Throughout this document, values are a machine-learned model's estimates of what the named functional would produce, not calculations or measurements. Some random noise has been added.

[surrogate HSE06] The pair stabilization energy (energy saved by combining two neutral defects into a neutral complex) for one Sn atom in place of a host Zr atom immediately neighbouring an extra W atom between lattice sites in ZrO2 is 1.1 eV.
This section concerns the first-neighbour pair formed by one Cr atom in an interstitial position and the Bi-on-O substitution in ZrSiO4, whose defect-pair binding energy (all species neutral, positive for attraction) in surrogate HSE06 is about 2.9 eV.
The surrogate HSE06 value of the pair stabilization energy (energy saved by combining two neutral defects into a neutral complex) for interstitial F with Cu occupying one W site as its nearest neighbour in bulk 2H-WSe2 is 0.97 eV.
Q: What is the surrogate HSE06 neutral-pair binding energy (positive when the pair is more stable than its separate neutral parts) for a pair of adjacent defects in CeO2 (Fm-3m) comprising an interstitial Zr atom and one Sc atom in place of a host Ce atom? A: 2.1 eV.
The pair binding energy obtained with surrogate HSE06 for Cd at a site normally held by Y directly beside an interstitial Al atom in Y2O3 (remark: all defects neutral) is 5.22 eV.
The pair stabilization energy (energy saved by combining two neutral defects into a neutral complex) that surrogate HSE06 assigns to the nearest-neighbour configuration of one F atom in an interstitial position and Mo at a site normally held by Ti in tetragonal SrTiO3 is 1.20 eV.
Note on the Bi_As substitutional defect and one Cl atom in place of a host As atom in adjacent positions in the GaAs (F-43m) lattice: neutral-pair binding energy with surrogate HSE06 is about 0.1 eV.
For substitutional Sb on the F site paired with an interstitial Cl atom at nearest-neighbour distance in fluorite CaF2, we find the surrogate HSE06 complex binding energy (sum of the two neutral formation energies minus that of the neutral pair) to be 3.2 eV.
Surrogate HSE06 | the nearest-neighbour configuration of an extra W atom between lattice sites and a single Cu interstitial in Y2O3 | binding energy (drop in energy from two distant neutral defects to one neutral pair) | about 0.2 eV
Modelling a single vanadium interstitial directly beside Au occupying one C site in diamond with surrogate HSE06, one finds that the binding energy (drop in energy from two distant neutral defects to one neutral pair) is about 4.4 eV.
